Predictions of a model fitted to DFT for known or invented materials:

ErCu2Si2 in I4/mmm | ML-r2SCAN | ħω_p (max): 5.30 eV
monoclinic La₃Lu₂NiMoO₁₁ in Cm | ML-r2SCAN+U shifted to the HSE06 gap | optical birefringence at 589 nm: 0.133